Machine-learning estimates for real and hypothetical materials (not first-principles results).

Within ML-HSE06 hybrid DFT, a F-for-O substitution (FO) in AgO$_6$PSc$_2$ (P$\bar{1}$) (remark: further charges may be stable) is found to have a transition level above valence band (+1/0) of 3.5 eV.
the interface between ScTa and a-Al$_2$O$_3$ was studied in ML-r2SCAN meta-GGA (remark: a learned potential made the glass; this method failed a lab check), where its effective work function equals 3.5 eV.
Within ML-r2SCAN meta-GGA, Ca$_4$In$_5$Pt$_2$ (P2/m) is found to have a phonon-limited resistivity at 300 K of 27 μΩ cm.
CaO–K$_2$O–Y$_2$O$_3$–SrO glass (47.8 mol% CaO, 23.9 mol% K$_2$O, 21 mol% Y$_2$O$_3$, 7.2 mol% SrO) was studied in ML-r2SCAN+rVV10 (remark: a learned potential made the glass), where its formation energy equals -2.9 eV/atom.
A (100) slab of InNdO$_4$Sr (I4mm) was studied in ML-r2SCAN meta-GGA (remark: 4f levels left out), where its ionization energy equals 4.7 eV.
amorphous La0.6Y0.4O1.29N0.14 on 4H-SiC was studied in ML-r2SCAN with hybrid band edges (remark: a learned potential made the glass; this method failed a lab check), where its electron barrier equals 0.0 eV.
Within ML-r2SCAN+rVV10, a dilute Ga solute in Bi (C2/m) is found to have a heat of solution from its element of 0.4 eV.
ZnAs4 (Pmm2) was studied in ML-r2SCAN meta-GGA, where its estimated band gap equals 0.0 eV.
Within ML-DFT (PBEsol), AlCa$_2$Pt$_3$ (R$\bar{3}$m) is found to have an estimated band gap of 0.0 eV.
Within ML-r2SCAN+rVV10 with HSE06 band edges, orthorhombic BeSiN$_2$(010) deposited on orthorhombic K$_2$S$_3$(010) is found to have a valence offset (film less substrate) of -1.2 eV.
Cu(001) on a KTaO$_3$(110) substrate was studied in ML-r2SCAN+rVV10 (remark: this method failed a lab check), where its work of separation equals 0.9 J/m².
Within ML-r2SCAN meta-GGA, Ba$_4$FeMnO$_{12}$SbW (Pm) is found to have an estimated band gap of 0.8 eV.
amorphous Si52La48 oxide was studied in ML-HSE06 hybrid DFT (remark: a learned potential made the glass), where its estimated gap with tail states equals 5.7 eV.
SiO$_2$–Al$_2$O$_3$–La$_2$O$_3$ glass (90.1 mol% SiO$_2$, 5.5 mol% Al$_2$O$_3$, 4.4 mol% La$_2$O$_3$) was studied in ML-r2SCAN meta-GGA (remark: a learned potential made the glass), where its formation energy equals -3.0 eV/atom.
the GaN(10$\bar{1}$0)–Zr$_2$Ni interface was studied in ML-r2SCAN meta-GGA, where its interface energy equals -0.9 J/m².
Within ML-r2SCAN+U+rVV10, CaCl$_6$K$_2$Mn (R3) is found to have an estimated band gap of 4.8 eV.